A fitted model's guesses for possibly hypothetical materials.

1L BiOBr in contact with Sn (100) by ML-r²SCAN+rVV10 → work per unit area to rigidly separate the interface 0.28 J/m^2
Pt (001)–Li-ended LiAlO$_2$ (101) interface by ML-r²SCAN+rVV10 (remark: this method failed a lab check) → W$_{sep}$ 0.95 J/m^2
InNb$_4$Te$_4$Se$_4$ [F$\bar{4}$3m] by ML-r²SCAN+rVV10 → bulk elastic modulus 60 GPa
Ba$_3$NiSn$_2$W$_6$O$_{24}$ [P$\bar{1}$] by ML-DD-r²SCANH with spin-orbit coupling → predicted band gap 4.38 eV
Ag$_2$Cr$_3$SbO$_8$ [R$\bar{3}$m], temperature: 300 K by ML-r²SCAN → lattice thermal conductivity κ$_{pure}$ of isotopically pure material 4.5 W/m·K
Hf$_2$MnZr$_3$ intermetallic [R$\bar{3}$m], (01$\bar{1}$5)-oriented surface by ML-r²SCAN → workfunction 3.71 eV
chromium cobalt oxide CrCoO$_4$ [Cmmm] by ML-r²SCAN → predicted band gap 0.00 eV
amorphous In$_{14}$Ge$_{37}$Se$_{49}$ (at.%) by ML-r²SCAN (remark: a learned potential made the glass) → total dielectric constant (electronic + ionic) 24.0
CaV2O6 [P3] by ML-r²SCAN and r²SCAN+rVV10 → ε$_s$ 20.1
Sn$_6$Ge$_2$Se$_3$S [C2/m] by ML-HSE → predicted band gap 0.00 eV
orthorhombic BaAu$_2$P$_4$ (001) covered by TaN (10$\bar{1}$0) [P$\bar{6}$2m] by ML-r²SCAN+rVV10 (remark: this method failed a lab check) → W$_{sep}$ 2.85 J/m^2
Co in Rh at 800 K by ML-r²SCAN → grain-boundary segregation free energy ΔG$_{seg}$ -0.18 eV
orthorhombic Y$_3$Ge$_5$ (001) covered by cubic Ar (100) by ML-r²SCAN+rVV10 (remark: this method failed a lab check) → W$_{sep}$ 0.16 J/m^2
In$_{0.6875}$Ga$_{0.3125}$As$_{0.5625}$P$_{0.4375}$/GaAs interface, (110) orientation, at the in-plane lattice constant of GaAs by ML-HSE06 + spin-orbit coupling (remark: this method failed a lab check) → conduction band discontinuity ΔE$_c$ (positive if higher in the second layer) 0.22 eV
bcc Nb (100)/tetragonal InGaP$_2$ (001) [zincblende (100)] interface by ML-r²SCAN+rVV10 with HSE06 band edges (remark: this method failed a lab check) → n-SBH 0.90 eV
InSb/Hg$_{0.375}$Cd$_{0.625}$Se$_{0.5625}$Te$_{0.4375}$ interface, (110) orientation, at the in-plane lattice constant of CdTe by ML-HSE06 + spin-orbit coupling (remark: this method failed a lab check) → valence band discontinuity ΔE$_v$ (positive if higher in the first layer) 0.67 eV
ordered Sc$_{0.5}$In$_{0.5}$N [Pna2$_1$] by ML-HSE06 with spin-orbit coupling where it matters, over all directions → CBM effective mass 0.34 m_0
amorphous Ge$_{21}$Se$_{27}$S$_{52}$ (at.%) by ML-r²SCAN+rVV10 (remark: a learned potential made the glass) → mass per unit volume 3.02 g/cm³
Ti$_3$Pd$_5$/CdSe (0001) interface by ML-r²SCAN with HSE06 band edges (remark: this method failed a lab check) → n-SBH -0.37 eV
amorphous SnO$_2$–GeO$_2$–SiO$_2$ (81 mol% SnO$_2$, 12 mol% GeO$_2$, 7 mol% SiO$_2$) by ML-r²SCAN with HSE06's shift (remark: a learned potential made the glass; this method failed a lab check) → predicted band gap energy by the Tauc method 2.44 eV
AlGaAs (43.75% Al)/GaAsP (18.75% P) interface, (001) orientation, at the in-plane lattice constant of ZnSe by ML-HSE06 + spin-orbit coupling (remark: this method failed a lab check) → conduction band discontinuity ΔE$_c$ (positive if higher in the second layer) -0.25 eV
amorphous Pb$_{62}$Si$_{16}$Se$_{22}$ (at.%) by ML-r²SCAN+rVV10 (remark: a learned potential made the glass) → elastic modulus 26.9 GPa
C$_8$H$_9$GaF$_5$TeO [P$\bar{1}$] by ML-HSE → predicted band gap 3.32 eV
AgBe2GaSe4 [Pmn21], (120) surface, from the bulk band edges by ML-HSE → ionisation energy 6.06 eV